Within ML-r²SCAN+rVV10, molybdenum disilicide (110)/single-layer bismuth oxybromide is found to have a rigid work of separation of 0.5 J m⁻².